formula; symmetry; functional; bulk modulus [GPa]
orthorhombic RbKCuP; Pnma, #62; ML-r²SCAN+rVV10; 24.4